Estimated by a model fitted to DFT

## monoclinic HfO2 (P2_1/c, monoclinic), nitrogen incorporated on the oxygen sublattice adjacent to phosphorus incorporated on the oxygen sublattice
ML-estimated DFT-HSE06 results
remark: shallow levels aren't counted
transition level above valence band (+8/+6): 0.44 eV

## ordered Hf0.5Zr0.5O2 (Pc, monoclinic), sodium incorporated on the zirconium sublattice adjacent to silicon incorporated on the oxygen sublattice, chemically ordered alloy
ML-estimated DFT-HSE06 results
remark: shallow levels aren't counted
transition level above valence band (-4/-5): 4.19 eV

## corundum (Al2O3), lithium incorporated on the aluminum sublattice adjacent to the manganese interstitial
estimated DFT-HSE06 results
remark: shallow levels aren't counted
transition level above valence band (+3/+2): 0.83 eV

## zircon-type HfO4Si, lutetium incorporated on the hafnium sublattice adjacent to an oxygen-on-silicon antisite
ML-estimated DFT-HSE06 results
remark: shallow levels aren't counted
transition level above valence band (-3/-4): 5.94 eV

## 2H-MoS2, scandium incorporated on the molybdenum sublattice adjacent to titanium incorporated on the molybdenum sublattice
ML-DFT-HSE06 results
remark: shallow levels aren't counted
transition level above valence band (-1/-2): 0.5 eV

## B4 OZn, zinc monovacancy adjacent to the lithium interstitial
ML-predicted DFT-HSE06 results
remark: shallow levels aren't counted
transition level above valence band (+1/0): 0.08 eV

## beta-Ga2O3 (C2/m, monoclinic), barium incorporated on the gallium sublattice adjacent to germanium incorporated on the gallium sublattice
ML-predicted DFT-HSE06 results
remark: shallow levels aren't counted
transition level above valence band (+2/+1): 0.65 eV

## c-Si, substitutional silver adjacent to the chromium interstitial
estimated DFT-HSE06 results
remark: shallow levels aren't counted
transition level above valence band (0/-1): 0.89 eV

## baddeleyite (O2Zr), sodium incorporated on the zirconium sublattice adjacent to a zirconium monovacancy
ML-predicted DFT-HSE06 results
remark: shallow levels aren't counted
transition level above valence band (0/-1): 0.7 eV

## ZrSiO4 (I41/amd), Sc on Zr's site next to Y on Zr's site
surrogate DFT-HSE06 results
remark: shallow levels aren't counted
transition level above valence band (+1/0): 0.18 eV

## cubic In2O3, molybdenum incorporated on the indium sublattice adjacent to tungsten incorporated on the indium sublattice
estimated DFT-HSE06 results
remark: shallow levels aren't counted
transition level above valence band (+5/+4): 1.34 eV

## zinc-blende GaAs (F-43m), As on Ga's site next to interstitial Li
ML-predicted DFT-HSE06 results
remark: shallow levels aren't counted
transition level above valence band (+1/-1): 1.32 eV

## diamond-cubic Ge, substitutional indium adjacent to substitutional rhenium
estimated DFT-HSE06 results
remark: shallow levels aren't counted
transition level above valence band (+2/+1): 0.4 eV

## ceria (CeO2) (Fm-3m, cubic), fluorine incorporated on the oxygen sublattice adjacent to phosphorus incorporated on the oxygen sublattice
ML-DFT-HSE06 results
remark: shallow levels aren't counted
transition level above valence band (+8/+6): 1.08 eV

## rutile O2Ti (P4_2/mnm, tetragonal), sodium incorporated on the titanium sublattice adjacent to a titanium monovacancy
surrogate DFT-HSE06 results
remark: shallow levels aren't counted
transition level above valence band (-5/-7): 1.33 eV

## wurtzite GaN (P63mc), vacancy of Ga next to interstitial Li
estimated DFT-HSE06 results
remark: shallow levels aren't counted
transition level above valence band (0/-1): 1.05 eV

## 3C-CSi, oxygen incorporated on the carbon sublattice adjacent to the lithium interstitial
estimated DFT-HSE06 results
remark: shallow levels aren't counted
transition level above valence band (+3/+2): 1.05 eV

## 2H-Se2W (P6_3/mmc, hexagonal), chlorine incorporated on the selenium sublattice adjacent to magnesium incorporated on the tungsten sublattice
surrogate DFT-HSE06 results
remark: shallow levels aren't counted
transition level above valence band (+1/0): 0.07 eV

## rhombohedral AlLaO3, phosphorus incorporated on the oxygen sublattice adjacent to the vanadium interstitial
ML-estimated DFT-HSE06 results
remark: shallow levels aren't counted
transition level above valence band (+2/+1): 2.62 eV

## zinc-blende SZn (F-43m, cubic), beryllium incorporated on the zinc sublattice adjacent to carbon incorporated on the sulfur sublattice
ML-estimated DFT-HSE06 results
remark: shallow levels aren't counted
transition level above valence band (0/-1): 1.18 eV

## C (Fd-3m, cubic), substitutional arsenic adjacent to substitutional strontium
ML-estimated DFT-HSE06 results
remark: shallow levels aren't counted
transition level above valence band (0/-1): 3.15 eV

## BN (F-43m, cubic), magnesium incorporated on the boron sublattice adjacent to a nitrogen monovacancy
ML-predicted DFT-HSE06 results
remark: shallow levels aren't counted
transition level above valence band (+2/+1): 1.12 eV

## tetragonal rutile O2Sn, iron interstitial adjacent to the iron interstitial
estimated DFT-HSE06 results
remark: shallow levels aren't counted
transition level above valence band (+4/+3): 1.23 eV

## beta-N4Si3, boron incorporated on the silicon sublattice adjacent to a nitrogen-on-silicon antisite
estimated DFT-HSE06 results
remark: shallow levels aren't counted
transition level above valence band (-3/-4): 4.71 eV

## zinc-blende Si0.5Ge0.5, boron incorporated on the germanium sublattice adjacent to cobalt incorporated on the silicon sublattice, chemically ordered alloy
ML-DFT-HSE06 results
remark: shallow levels aren't counted
transition level above valence band (0/-1): 0.33 eV

## α-quartz SiO2 (P3221), Sc on Si's site next to Y on Si's site
ML-DFT-HSE06 results
remark: shallow levels aren't counted
transition level above valence band (+2/+1): 0.16 eV

## cubic O3Y2, carbon incorporated on the oxygen sublattice adjacent to the hydrogen interstitial
estimated DFT-HSE06 results
remark: shallow levels aren't counted
transition level above valence band (0/-1): 3.46 eV

## GaInO4Zn (P2/m, monoclinic), aluminum incorporated on the gallium sublattice adjacent to boron incorporated on the gallium sublattice, chemically ordered alloy
surrogate DFT-HSE06 results
remark: shallow levels aren't counted
transition level above valence band (+1/0): 0.3 eV

## hexagonal La2O3 (P-3m1), Ta on La's site next to a vacancy of La
surrogate DFT-HSE06 results
remark: shallow levels aren't counted
transition level above valence band (-1/-2): 4.73 eV